Machine-learning estimates, not calculations

| formula | space group | system | method | remark | result |
|---|---|---|---|---|---|
| 4H-SiC | P63mc | S on Si's site next to interstitial Fe | ML-DFT-HSE06 | - | association energy (S_Si[+] + Fe_i[+] -> (S_Si-Fe_i)[2+], energy released on pairing) 0.32 eV |
| theta-Al2O3 | C2/m | Mo substitutional on Al next to Cl in an interstitial position | ML-estimated DFT-HSE06 | shallow levels aren't counted | ε(2+/+) − Ev 1.78 eV |